Q: What does ML-r2SCAN on a learned potential's paths give for In vacancy (v_In) diffusion in V4Ta2In9 (P-3c1, #165) (ion charge: -2, path: the easiest)?
A: The migration barrier is 0.61 eV.

Q: What does ML-r2SCAN+rVV10 on a learned potential's paths give for Te migration by the vacancy mechanism in Cs4SiTe4 (P-43n) (charge: -2, path: the easiest)?
A: The migration barrier is 0.73 eV.

Task: estimate the ML-r2SCAN on a learned potential's paths result for migration of the Cu interstitial in Cu6ZnSi (P-6m2, #187) (path: the easiest).
Answer: migration barrier 0.06 eV

Task: estimate the ML-r2SCAN on a learned potential's paths result for Ni migration by the vacancy mechanism in TiNi2 (P6/mmm) (path: the easiest).
Answer: migration barrier 0.81 eV